Estimated by a model fitted to DFT

Calculations on R-3m KErS$_{2}$(0001) on top of I4/mmm SnF$_{4}$(001) with ML-r²SCAN+rVV10 yield a work of separation of 0.34 J/m².

Calculations on Pnnm Zr$_{2}$Se(110) on top of Fm-3m Co(110) with ML-r²SCAN+rVV10 yield a work of separation of 4 J/m².